Q: What does ML-r2SCAN+rVV10 give for a (011̄3)-oriented trigonal Ge₂Bi₂Se₅ surface [P3̄m1, trigonal] (from the bulk band edges)?
A: The ionization energy is 4.87 eV.

Task: estimate the ML-r2SCAN with HSE06's shift result for a-P₂O₅–Nb₂O₅ (71 mol% P₂O₅, 29 mol% Nb₂O₅) (remark: a learned potential made the glass; this method failed a lab check).
Answer: estimated Tauc band gap 4.29 eV